Values estimated by a neural network for real and hypothetical materials

We ran ML-r2SCAN+rVV10 with HSE06 band edges on HfSiS(001) deposited on KZnF3(100) (remark: this method failed a lab check) and found that its Schottky barrier height for electrons is 3.2 eV.

When ferroelectric orthorhombic HfO2(110) on LaYO3(001) is calculated with ML-r2SCAN+rVV10 (remark: this method failed a lab check), the ideal work of separation (W_sep) is 2.7 J m-2.

When a cubic CeNb2Co2Si3Ir(100) slab (I-43m) is calculated with ML-r2SCAN meta-GGA, the surface energy per unit area is 2.3 J m-2.

We ran ML-r2SCAN+rVV10 on monoclinic Sn7Cs14Ge4Se10S15 (C2/m) and found that its hole mass is 8 m0.

We ran ML-r2SCAN meta-GGA on Ti and Zr on each other's sites in orthorhombic Ti2ZrO (Cmmm) (charge: 0) and found that its E_f (close antisite pair) is 0.5 eV.

When a neutral V_P center in rhombohedral P3Te4 (R-3m) (P-rich) is calculated with ML-r2SCAN+rVV10, the formation energy E_f is -0.7 eV.

When an orthorhombic PdSi(102) slab (Pnma) is calculated with ML-r2SCAN meta-GGA, the work function Φ is 4.8 eV.

We ran ML-r2SCAN+rVV10 on triclinic Y7ScBi8S24 (P1) and found that its bulk modulus is 54 GPa.